Surrogate-model predictions

CaF2 in Fm-3m, Si on Ca's site next to a vacancy of F; ML-estimated HSE06 hybrid DFT (remark: shallow levels aren't counted); trap depth E_c − E_t (3+/+): 3.56 eV
zinc-blende SiGe in F-43m, pair made of a C-for-Si substitution and Na at an interstitial site, modeled as an ordered alloy; ML-HSE06 hybrid DFT (remark: shallow levels aren't counted); trap depth E_c − E_t (+/−): 0.05 eV
monoclinic zirconia in P21/c, pair made of a Si-for-O substitution and a Sr-for-Zr substitution; ML-estimated HSE06 hybrid DFT (remark: shallow levels aren't counted); trap depth E_c − E_t (2−/3−): 1.29 eV
4H-silicon carbide in P63mc, pair made of a Bi-for-C substitution and a Si-on-C antisite defect; estimated HSE06 hybrid DFT (remark: shallow levels aren't counted); trap depth E_c − E_t (2+/+): 2.67 eV
β-silicon nitride, pair made of a Se-for-N substitution and a missing Si atom; ML-estimated HSE06 hybrid DFT (remark: shallow levels aren't counted); trap depth E_c − E_t (2−/3−): 2.62 eV
rutile (titanium dioxide), pair made of a Te-for-O substitution and an Y-for-Ti substitution; estimated HSE06 hybrid DFT (remark: shallow levels aren't counted); trap depth E_c − E_t (5+/3+): 2.51 eV
cubic zinc selenide, pair made of a Mn-for-Zn substitution and a W-for-Zn substitution; ML-HSE06 hybrid DFT (remark: shallow levels aren't counted); trap depth E_c − E_t (2+/+): 1.5 eV
alpha-quartz germanium dioxide in P3121, pair made of an Ag-for-Ge substitution and Na at an interstitial site; ML-estimated HSE06 hybrid DFT (remark: shallow levels aren't counted); trap depth E_c − E_t (0/−): 3.2 eV
diamond cubic silicon in Fd-3m, pair made of C at an interstitial site and Cl at an interstitial site; estimated HSE06 hybrid DFT (remark: shallow levels aren't counted); trap depth E_c − E_t (0/−): 0.15 eV
wurtzite ZnO in P63mc, Ti on Zn's site next to interstitial vanadium (V, which isn't a vacancy); ML-estimated HSE06 hybrid DFT (remark: shallow levels aren't counted); trap depth E_c − E_t (5+/4+): 1.93 eV
periclase (magnesium oxide), pair made of a Ca-for-Mg substitution and Be at an interstitial site; ML-HSE06 hybrid DFT (remark: shallow levels aren't counted); trap depth E_c − E_t (2+/0): 1.27 eV
beta-gallium oxide, pair made of a Zn-for-Ga substitution and K at an interstitial site; estimated HSE06 hybrid DFT (remark: shallow levels aren't counted); trap depth E_c − E_t (2+/+): 3.8 eV
monoclinic HfO2 in P21/c, Lu on Hf's site next to interstitial O; surrogate HSE06 hybrid DFT (remark: shallow levels aren't counted); trap depth E_c − E_t (0/−): 4.47 eV
alpha-quartz SiO2 in P3221, N on O's site next to interstitial Cu; ML-predicted HSE06 hybrid DFT (remark: shallow levels aren't counted); trap depth E_c − E_t (+/0): 4.72 eV
zinc-blende gallium antimonide, pair made of an I-for-Sb substitution and a Mo-for-Ga substitution; surrogate HSE06 hybrid DFT (remark: shallow levels aren't counted); trap depth E_c − E_t (2+/+): 0.71 eV
HfSiO4 in I41/amd, Ge on Hf's site next to interstitial Mn; ML-HSE06 hybrid DFT (remark: shallow levels aren't counted); trap depth E_c − E_t (0/−): 2.68 eV
cubic Sc2O3 in Ia-3, Cl on O's site next to N on O's site; surrogate HSE06 hybrid DFT (remark: shallow levels aren't counted); trap depth E_c − E_t (2+/+): 3.77 eV
rutile tin dioxide in P42/mnm, pair made of a Si-for-Sn substitution and N at an interstitial site; estimated HSE06 hybrid DFT (remark: shallow levels aren't counted); trap depth E_c − E_t (2+/+): 1.34 eV
monoclinic HZO in Pc, pair made of a Fe-for-Hf substitution and a La-for-Zr substitution, modeled as an ordered alloy; estimated HSE06 hybrid DFT (remark: shallow levels aren't counted); trap depth E_c − E_t (3−/4−): 0.16 eV
bixbyite In2O3 in Ia-3, Si on O's site next to a vacancy of In; ML-estimated HSE06 hybrid DFT (remark: shallow levels aren't counted); trap depth E_c − E_t (5+/3+): 1.2 eV
rhombohedral lanthanum aluminate, pair made of a missing Al atom and a native O interstitial; surrogate HSE06 hybrid DFT (remark: shallow levels aren't counted); trap depth E_c − E_t (−/3−): 3.71 eV
BN in F-43m, C on B's site next to F on N's site; surrogate HSE06 hybrid DFT (remark: shallow levels aren't counted); trap depth E_c − E_t (+/0): 1.5 eV
bixbyite yttrium oxide, pair made of a Ti-for-Y substitution and Cu at an interstitial site; ML-estimated HSE06 hybrid DFT (remark: shallow levels aren't counted); trap depth E_c − E_t (3+/2+): 3.85 eV
ZB indium phosphide, pair made of an As-for-In substitution and a B-for-In substitution; ML-HSE06 hybrid DFT (remark: shallow levels aren't counted); trap depth E_c − E_t (+/0): 0.5 eV